Within ML-HSE06, In2Ba2K2Si2F3 (Cmc2_1, No. 36) is found to have an estimated band gap of 0.00 eV. Within ML-HSE06, Nb4Ti5Al2Li4O25 (P1, No. 1) is found to have an estimated band gap of 4.11 eV. Within ML-HSEsol, AlIn2Se4 (I-42m, No. 121) is found to have an estimated band gap of 0.00 eV. Within ML-HSE06, BaOF (Pmmn, No. 59) is found to have an estimated band gap of 4.72 eV. Within ML-HSE06, NbNdBa2O6 (P2_1/c, No. 14) (remark: 4f levels left out) is found to have an estimated band gap of 4.58 eV. Sr2Sb3O9F (R-3) was studied in ML-HSE06+D3, where its estimated band gap equals 3.95 eV. Na2Si(OH)6 (P-3) was studied in ML-HSE06, where its estimated band gap equals 6.89 eV. PaScCl6 (C2/m, No. 12) was studied in ML-HSE06, where its estimated band gap equals 1.00 eV. KNbIBr3O (C2) was studied in ML-HSE06, where its estimated band gap equals 2.02 eV. Mo3Te4S2 (P2_1/m, No. 11) was studied in ML-HSE06, where its estimated band gap equals 0.13 eV. N8H6FKO3 (P21/c) was studied in ML-HSE06, where its estimated band gap equals 5.44 eV. Within ML-HSE06, AlNa2SiO3N (Pmn2_1, No. 31) is found to have an estimated band gap of 4.76 eV. Ca4Sr3BaO16 (Cmcm, No. 63) was studied in ML-DD-r2SCANH with spin-orbit coupling, where its estimated band gap equals 6.31 eV. Within ML-HSE06, CaAsBSe4 (C2/m, No. 12) is found to have an estimated band gap of 1.86 eV. TaKH2Cl8 (P-1, No. 2) was studied in ML-HSE06, where its estimated band gap equals 3.99 eV. Within ML-HSE06, Ho5Sb4Se (I4/m, No. 87) (remark: 4f levels left out) is found to have an estimated band gap of 0.00 eV. KGeBS4 (P2_1, No. 4) was studied in ML-HSE06, where its estimated band gap equals 3.58 eV. Within ML-HSE06, MgCaO2 (P4/nmm, No. 129) is found to have an estimated band gap of 5.35 eV. Within ML-HSE06, Ta2ZnO5 (Pmmm, No. 47) is found to have an estimated band gap of 0.04 eV. Within ML-GW (G0W0@HSE06), C24H16F4N2O4 (P-1, No. 2) is found to have an estimated band gap of 5.01 eV. Cd4GeO6 (I-42d) was studied in ML-HSE06, where its estimated band gap equals 1.88 eV. Na3V3O8 (C2/c) was studied in ML-HSE06, where its estimated band gap equals 3.01 eV. Within ML-HSE06, BeZnSn2Te4 (Pc, No. 7) is found to have an estimated band gap of 1.14 eV. Ti4YLa3O14 (R-3m, No. 166) was studied in ML-HSE06, where its estimated band gap equals 4.48 eV. Within ML-HSE06, Mg4Al3Os(HAsO4)4(AsO4)4·8H2O (P1, No. 1) is found to have an estimated band gap of 2.62 eV. Within ML-HSE06, ordered SbTe0.5S2.5 (Pmmn, No. 59) is found to have an estimated band gap of 0.98 eV. MnAg3I2F6 (C2/m, No. 12) was studied in ML-HSE06, where its estimated band gap equals 0.00 eV. Within ML-HSE06, Zn21Co3GeAsSe25 (F-43m) is found to have an estimated band gap of 1.20 eV. CoCa3Rb8Cl16 (Pnma, No. 62) was studied in ML-HSE06, where its estimated band gap equals 4.65 eV. Within ML-HSEsol, Al2HgO4 (I-4, No. 82) is found to have an estimated band gap of 3.37 eV. IrSnSr2O6 (P2_1/c, No. 14) was studied in ML-HSE06, where its estimated band gap equals 1.36 eV. ZrC16Cl2O7F10 (P-1, No. 2) was studied in ML-HSE06, where its estimated band gap equals 3.21 eV.